Estimated by a model fitted to DFT

tetragonal BaTe3(100)/tetragonal Ga2Te5(100) interface by ML-estimated r2SCAN+rVV10 => work of separation 0.38 J/m²